RbCoF$_5$ (space group P$\bar{1}$, #2) by ML-r²SCAN+U => energy offset of the next same-spin conduction band 0.07 eV
SrNbFe$_4$ (space group F$\bar{4}$3m, #216) by ML-DFT (r2SCAN) => interband part of Im ε(ω) at a photon energy of 1.5 eV 33.9
Pt$_5$Cu$_6$Au (space group Cmmm, #65) by ML-DFT (r2SCAN) => resistivity × MFP, worst axis 10.6 ×10⁻¹⁶ Ω m²
Sc$_9$InFeAgSn$_3$ (space group R$\bar{3}$m, #166) by ML-DFT (r2SCAN) => V/N 22.5 A^3/atom